Machine-learning estimates, not calculations

{"compound": "rutile TiO2", "system": "one Co atom in an interstitial position in the first coordination shell of the Mg_Ti substitutional defect", "method": "ML-estimated HSE06", "remark": "shallow levels aren't counted", "-1/-2 level, VBM-referenced [eV]": 3.14}
{"compound": "CaF2", "space_group": "Fm-3m", "system": "-1 state of As_F + V_F complex, fluorite-type", "method": "ML-HSE06", "migration barrier [eV]": 2.04}
{"compound": "ZnO", "space_group": "P63mc", "system": "interstitial N in the 0 charge state, wurtzite", "method": "surrogate r2SCAN", "migration barrier [eV]": 1.29}
{"compound": "α-quartz SiO2", "system": "interstitial Na directly beside the Fe-on-Si substitution", "method": "ML-HSE06", "binding energy for Fe_Si(0) + Na_i(+1) → Fe_Si–Na_i(+1) [eV]": 0.19}
{"compound": "HfZrO4", "space_group": "Pc", "system": "Mn on Hf's site next to P on O's site, an ordered alloy", "method": "ML-HSE06", "binding energy in the neutral charge state [eV]": 2.76}
{"compound": "cubic ZnSe", "system": "Ta on Zn's site next to interstitial C", "method": "surrogate HSE06", "remark": "shallow levels aren't counted", "E(+2/+1) − E_VBM [eV]": 0.04}
{"compound": "bixbyite In2O3", "space_group": "Ia-3", "system": "B at an In site next to Ge on the In site", "method": "ML-estimated HSE06", "binding energy of the complex formed via B_In(+1) + Ge_In(+1) → B_In–Ge_In(+2) [eV]": 0.11}
{"compound": "monoclinic ZrO2", "system": "La on Zr's site next to interstitial Mn", "method": "ML-HSE06", "complex binding energy for total charge +1 [eV]": 0.68}